These calculated values have been blurred a little, so none is exact.

Turning to Cu as an interstitial at the interface of Ge on Si(111) (1.95×10¹⁴ per cm²) (remark: another sort of site lies lower), the approximate HSE ΔE_seg (bulk Ge → interface) amounts to about -0.4 eV.
Checked the approximate r²SCAN migration barrier in all three dimensions for diffusion of interstitial chlorine in diamond-cubic carbon (q = +1) and got 0.60 eV.
Property: (+/0) defect level above the top of the valence band; system: In on Ga's site next to Li on Ga's site in beta-Ga2O3 (C2/m) (remark: the host may rearrange around In_Ga–Li_Ga(+1)); approximate r²SCAN value: 0.27 eV.
For the complex binding energy for Fe(Ga)^{0} + S(O)^{0} -> (Fe(Ga)–S(O))^{0} (energy cost of separating the pair) of Fe on Ga's site next to S on O's site in beta-Ga2O3 (C2/m), approximate HSE yields 0.16 eV.
Using approximate HSE, we find that the complex binding energy for neutral defects (energy cost of separating the pair) for a H(i)-Mg(B) pair in h-boron nitride (P63/mmc) is 5.46 eV.
The complex binding energy for Y(Zr)^{-} + H(i)^{+} -> (Y(Zr)–H(i))^{0} (energy cost of separating the pair) for Y on Zr's site next to interstitial H in ZrSiO4 (I41/amd), according to approximate PBE0, is 0.16 eV.
For a Ga(i)-Sc(Ga) pair in gallium mononitride (remark: Sc_Ga–Ga_i(+1) has rearranged away from the named sites), the metastable (2+/+) defect level above the top of the valence band at the approximate r²SCAN level of theory is 2.19 eV.
For the E(impurity in Si0.75Ge0.25) − E(impurity in Si) of a substitutional Bi impurity (Ge or Si site) at the Si0.75Ge0.25-on-Si(110) interface (2D concentration of 1.19×10¹⁴ atoms per cm²) (remark: the alloy is an ordered stand-in), approximate HSE yields 0.02 eV.
The table lists the approximate HSE energy for Ga-site substitution in the second GaSb atomic layer with respect to the main interfacial site for Al_Ga at the InAs/GaSb(001) interface (2D concentration of 1.33×10¹⁴ atoms per cm²) as about 0.05 eV.
If approximate HSE is used for a Sr(Zr)-F(O) pair in monoclinic zirconium oxide, the resulting metastable (0/-) defect level below the bottom of the conduction band is 4.49 eV.
With approximate r²SCAN, the unrelaxed W_sep for a crystalline Zr3NbC4/ZrO2 stack (remark: a learned potential made the glass) is about 1.1 J/m2.
Within the approximate r²SCAN approximation, the (0/-) defect level above the top of the valence band for V(N) in boron nitride (F-43m) (remark: v_N can rearrange into a lower defect) takes the value about 4.26 eV.
